A fitted model's guesses (not simulated directly).

ML-r2SCAN run on Ti5Si2N8 (P-3m1) finished: elastic modulus = 227 GPa
ML-r2SCAN+rVV10 run on CuZnCr₄Te₈ (P-1, No. 2) finished: elastic modulus = 60 GPa
ML-r2SCAN run on Ba₃Pt₂Ge₃ (Cmcm, No. 63) finished: elastic modulus = 48 GPa
ML-r2SCAN run on Na₂Ge₃O₇ (R32, No. 155) finished: elastic modulus = 135 GPa
ML-r2SCAN run on LaY₃Sc₃C₁₄ (Immm, No. 71) finished: elastic modulus = 164 GPa
ML-r2SCAN+U run on EuGaO3 (R3c) finished: elastic modulus = 197 GPa
ML-r2SCAN+rVV10 run on Mg4Bi6O13 (Amm2) finished: elastic modulus = 103 GPa
ML-r2SCAN run on Pd₈As (Cmmm, No. 65) finished: elastic modulus = 88 GPa
ML-r2SCAN run on LuPtO₂ (P4/mmm, No. 123) finished: elastic modulus = 157 GPa
ML-r2SCAN+D4 run on SmBiTeSe2 (Pn-3m) finished: elastic modulus = 56 GPa
ML-r2SCAN run on GeOs₄Te₇ (R3, No. 146) finished: elastic modulus = 197 GPa
ML-r2SCAN run on CaNiPF (P4/nmm) finished: elastic modulus = 116 GPa